At the ML-r²SCAN level, SiGe2O6 (No. 15) shows a static relative permittivity of 5.01.

According to ML-r²SCAN, AcRh6Au4(20-23) (No. 187) has an E_surf of 1.51 J/m².

According to ML-r2SCAN+rVV10, La4Mn3GaC4 (No. 51) has a bulk modulus B_0 of 82 GPa.

At the ML-r²SCAN level, the YHf/amorphous Al2O3 interface (remark: a learned potential made the glass; this method failed a lab check) shows a metal gate effective work function of 3.42 eV.

According to ML-r²SCAN, the crystalline TiWC2/amorphous HfO2 interface, with 4.5 O/nm² at the interface (remark: a learned potential made the glass) has a W_sep (unrelaxed) of 3.16 J/m².

At the ML-r²SCAN level, Tl12Ti5O16 (Pbcm) shows a static relative permittivity of 20.9.

According to ML-r2SCAN+rVV10, a LaOF (001) (P4/nmm)/CaCrO4 (110) (I4_1/amd) junction (remark: this method failed a lab check) has a work per unit area to separate the interface into two free surfaces of 1.10 J/m².

At the ML-r2SCAN+rVV10 level, a Ni2Si (100) (Pnma)/Gd3NbO7 (111) (Cmcm) junction (remark: this method failed a lab check) shows a work per unit area to separate the interface into two free surfaces of 1.88 J/m².

At the ML-RPBE level, Cs3KSr4Sb4(120) (No. 26) shows a RPBE ΔE_ads(*O) of -0.52 eV.

According to ML-r2SCAN+rVV10 with HSE06 band edges, a molybdenum dopant on an arsenic site in Ca2AlCd2AsSe3S (No. 160) (remark: further charges may be stable) has an E(0/-) - E_VBM of 1.33 eV.

At the ML-HSE06 with spin–orbit coupling level, the GaAsSb (25% Sb)/Ge heterojunction, (001) orientation, at the in-plane lattice constant of Si (remark: this method failed a lab check) shows a conduction band lineup (Ge measured from GaAs0.75Sb0.25) of 0.04 eV.

According to ML-GW (G₀W₀@r2SCAN), AcPuN2I (No. 11) has an estimated band gap of 1.39 eV.

At the ML-r²SCAN level, Mg2HgF6 (No. 162) shows an optical permittivity ε_opt of 2.33.

According to ML-r²SCAN, Cu8Ge2As (No. 71) has an E_f of 0.05 eV per atom.

At the ML-r2SCAN+rVV10 level, KTmZrSe4 (No. 14) shows an electron effective mass of 0.79 m₀.

According to ML-r²SCAN, a neutral vacant nickel site in BaNi2As2 (No. 139) (μ_Ni at the Ni-rich limit) has a ΔE_f of 0.65 eV.

According to ML-HSE, Rb4AmAl2Pt2I8Cl8 (No. 44) has an estimated band gap of 1.33 eV.

According to ML-r²SCAN, Ba2Cr7BiN3 (No. 71) has a bulk modulus B_0 of 67 GPa.

According to ML-r2SCAN+rVV10, amorphous Ta50Si37Ti13 oxide (remark: a learned potential made the glass) has a ρ of 5.17 g cm⁻³.

At the ML model of a learned potential level, amorphous Sr34Al34Ta17Si15 oxide shows a ρ of 4.38 g cm⁻³.

At the ML-r2SCAN+rVV10 level, NaBNH5 (Pbca) shows a valence-band hole effective mass of 3.7 m₀.

At the ML-r2SCAN on a learned potential's paths level, Ta migration by the vacancy mechanism in LaTaSi (P4/nmm) (path: the easiest) shows an E_mig of 1.89 eV.

According to ML-r²SCAN, Ta4SiS2(411) (No. 140) has an electron work function of 4.07 eV.

At the ML-r2SCAN+rVV10 with HSE06 band edges level, BaTe (100) (Fm-3m) on a BeSe (110) (F-43m) substrate shows a valence band lineup (BaTe measured from BeSe) of 1.09 eV.